C13H10O4S2 (space group P21/m) by ML-r2SCAN+rVV10 => hole effective mass along the c axis 3.6 mₑ
C4H5ClN2S (space group Pca21) by ML-r2SCAN+rVV10 => hole effective mass along the c axis 3.5 mₑ
CsPdVS<sub>4</sub> (cesium palladium vanadium sulfide) (space group I4/mcm) by ML-r2SCAN+rVV10 => hole effective mass along the c axis 1.52 mₑ
orthorhombic perovskite CoGdO<sub>3</sub> by ML-r2SCAN+U => hole effective mass along the c axis 6.3 mₑ
C<sub>4</sub>H<sub>6</sub>CuO<sub>6</sub> (space group P2<sub>1</sub>/c) by ML-r2SCAN+U => hole effective mass along the c axis 5.8 mₑ
Sc3MnN4Cl5 (space group Cmcm) by ML-r2SCAN+rVV10 => hole effective mass along the c axis 4.0 mₑ
RaMn2Sb2 (space group P-3m1) by ML-r2SCAN+rVV10 => hole effective mass along the c axis 1.07 mₑ
Ru<sub>3</sub>Sn<sub>3</sub>CuAl<sub>6</sub>O<sub>19</sub> (space group P2) by ML-r2SCAN+U => hole effective mass along the c axis 7.9 mₑ
Ba3Sr2CaH12 (space group P1) by ML-r2SCAN => hole effective mass along the c axis 1.58 mₑ
ordered ZnTe<sub>0.75</sub>Se<sub>0.25</sub> (space group Pmm2) by ML-r2SCAN+rVV10 => hole effective mass along the c axis 0.68 mₑ
FrMo<sub>3</sub>O<sub>8</sub> (francium molybdenum oxide) (space group P-3m1) by ML-r2SCAN+U => hole effective mass along the c axis 16.8 mₑ
In2PuBr6 (space group R3) by ML-r2SCAN+U+rVV10 => hole effective mass along the c axis 2.86 mₑ